This document contains no calculations or measurements, only machine-learned estimates of what each named method would give. Some random noise has been added.

With surrogate r2SCAN, the dopant segregation energy for the Pd interstitial at the interface between amorphous Ba0.8La0.2O1.1 and Si(001) (remark: an idealized interface; a learned potential made the glass) is about -0.8 eV.
Going by surrogate r2SCAN, the segregation energy (negative when the best interface site is more stable than a site inside the semiconductor) for substitutional S at an interface site in the CuZn/Si(111) stack (remark: an idealized interface) should be -1.8 eV.
With exchange and correlation described by surrogate r2SCAN, the interfacial segregation energy for an extra B atom between lattice sites where WGe2 (MoSi2 type) meets Si(110) (remark: an idealized interface) is -3.23 eV.
Within the surrogate r2SCAN approximation, the segregation energy (negative when the best interface site is more stable than a site inside the semiconductor) for an interface between amorphous HfO2 and Si3Ge(001) containing an extra S atom between lattice sites (remark: an idealized interface; a learned potential made the glass) takes the value -1.57 eV.
Modelling the Li_i defect at the interface between amorphous Ta0.7Ga0.3O2.2 and Si(001) (remark: an idealized interface; a learned potential made the glass) with surrogate r2SCAN, one finds that the interface segregation energy (referenced to the dopant inside the semiconductor, negative if the best interface site attracts it) is about -2.0 eV.
The surrogate r2SCAN data give the segregation energy per atom (most stable interface position minus a position inside the semiconductor) for a substitutional S atom at the interface between Ta3Sn and Si(110) (remark: an idealized interface) as -2.39 eV.
Surrogate r2SCAN dopant segregation energy for the Y/Ge(111) interface with an extra Fe atom between lattice sites (remark: an idealized interface): about -1.4 eV.
Question: For an interstitial Au atom at the interface of Si(110) with an overlayer of Mo3Ga (remark: an idealized interface), what is the segregation energy per atom (most stable interface position minus a position inside the semiconductor) in surrogate r2SCAN? Answer: -2.28 eV.
The surrogate r2SCAN result for the interfacial segregation energy of the Al-on-Ge substitution sitting between the Os film and the Ge(001) surface (remark: an idealized interface) is -0.8 eV.
Evaluating the dopant segregation energy (best interface site relative to the semiconductor interior, negative if the interface is preferred) for a single H interstitial at the interface between ErBi (relaxed from COD 1539423) and Si(110) (remark: an idealized interface) with surrogate r2SCAN gives -1.93 eV.
According to surrogate r2SCAN, the interface segregation energy (lowest-energy interface site minus semiconductor bulk site) for interstitial Hf at an interface site in the amorphous Al2Ti2O7/Si(001) stack (remark: an idealized interface; a learned potential made the glass) equals -2.25 eV.
In the case of one Na atom in an interstitial position where ScCo meets SiGe(001) (remark: an idealized interface), the segregation energy (energy change on moving the dopant from inside the semiconductor to its most stable interface site) from surrogate r2SCAN is -1.1 eV.
The short answer is that the surrogate r2SCAN best-site segregation energy (interface minus semiconductor interior) for a single Te atom replacing Si at the interface between amorphous Ho2Si2O7 and Si(001) (remark: an idealized interface; a learned potential made the glass) is -1.1 eV.
If you need the dopant segregation energy for an interface between VP4 and SiGe(001) containing the Mg_Si substitutional defect (remark: an idealized interface), surrogate r2SCAN gives -1.9 eV.
